- AlZn₄CuAgAu [P4/mmm, no. 123], Al–Ag exchange defect, charge: 0: ML-r2SCAN meta-GGA total energy change on exchanging the positions of two nearby atoms -0.1 eV
- a-C₄₈Si₂₈H₁₇B₇ (density 2.181 g/cm³): ML-r2SCAN meta-GGA (remark: a learned potential made the glass) static k value 9
- Ca2Fe2Ru [C2/m]: ML-r2SCAN meta-GGA estimated band gap 0.0 eV
- CaP₄O₉ [Fm3̄m, no. 225]: ML-r²SCAN+U modulus of elasticity in shear 29 GPa
- I4/mmm In(101) on R3m GeTe(11-20): ML-r²SCAN+rVV10 with HSE06 band edges (remark: this method failed a lab check) n-type Schottky barrier height 0.5 eV
- AlP (110) (F4̄3m) grown on Ga₂O₃ (100) (C2/m): ML-r²SCAN+rVV10 with HSE06 band edges ΔE_v (AlP relative to Ga₂O₃) 2.7 eV
- a-Si₇B₂₁C₆₃O₉ (at.%, density 2.525 g/cm³): ML-r²SCAN+rVV10 (remark: a learned potential made the glass) energy of formation 0.1 eV/atom
- La₂Co₂Ni [C2/m, no. 12]: ML-r2SCAN meta-GGA formation enthalpy 0.0 eV/atom
- AlP/GaAsP (P fraction 0.8125) heterostructure (substrate: InP(001)): ML-HSE06 + SOC (remark: this method failed a lab check) ΔE_c (GaAs₀.₁₈₇₅P₀.₈₁₂₅ relative to AlP) 0.2 eV
- Ti (0001)/ML HfS₂: ML-r²SCAN+rVV10 with HSE06 band edges (remark: this method failed a lab check) n-type Schottky barrier height 0.6 eV
- LiMg₄V₃O₁₂ [I4̄2d, no. 122]: ML-r2SCAN meta-GGA conduction-band effective mass 13 m_0
- ScCrF5 [C2/c]: ML-r²SCAN+U conduction-band effective mass 3 m_0
- Sr₂GdLuRh₂O₈ [P4/mbm, no. 127]: ML-HSE06 hybrid DFT estimated band gap 1.7 eV
- AcOBr (001) (P4/nmm) grown on Ga₂O₃ (0001) (R3̄c): ML-r²SCAN+rVV10 with HSE06 band edges ΔE_v (AcOBr relative to Ga₂O₃) -0.3 eV
- GeSn (Sn fraction 0.0625)/GeSn (Sn fraction 0.09375) heterostructure (substrate: Si₀.₁₂₅Ge₀.₈₇₅(001)): ML-HSE06 + SOC (remark: this method failed a lab check) ΔE_c (Ge₀.₉₀₆₂₅Sn₀.₀₉₃₇₅ relative to Ge₀.₉₃₇₅Sn₀.₀₆₂₅) 0.0 eV
- Cu₂CdSiSe₃S [Cm, no. 8], Se vacancy (V_Se), at the chemical potential limit most favorable to the defect: ML-r²SCAN with HSE06 band edges (remark: further charges may be stable) ΔH_f (E_F = E_VBM + E_g/2) 1.9 eV
- La₀.₅Y₀.₅LuO₃/KNbO₃ heterostructure (substrate: SrTiO₃(001)): an ML model of a dielectric-dependent hybrid + SOC (remark: this method failed a lab check) ΔE_c (KNbO₃ relative to La₀.₅Y₀.₅LuO₃) -4.0 eV
- Pb₇Ti₃O₂₀ [Cmmm, no. 65], (151) surface: ML-r2SCAN meta-GGA ionization potential (IP) 7.2 eV
- MgSe [F4̄3m, no. 216], Se antisite on the Mg site (Se_Mg): ML-r²SCAN with HSE06 band edges (remark: further charges may be stable) (0/1-) CTL above the VBM 2.4 eV
- Be₂AlNbN₄ [I4̄2m, no. 121]: ML-r²SCAN+rVV10 hole eff. mass 1.2 m_0
- CuS (0001) (P6₃/mmc)/Ca₂Ge (001) (Pnma), lattice match 2: ML-r²SCAN+rVV10 with HSE06 band edges (remark: this method failed a lab check) n-type Schottky barrier height 0.7 eV
- InPa(PO4)2 [C2/m]: ML-HSE06 hybrid DFT estimated band gap 3.2 eV
- Mo (100) (Im3̄m)/CaS (100) (Fm3̄m): ML-r²SCAN+rVV10 (remark: this method failed a lab check) interfacial work of separation 1.4 J/m²
- Ca₆MgO₇ [R3̄m, no. 166], (101̄1) surface: ML-r2SCAN meta-GGA surface formation energy 1.3 J/m²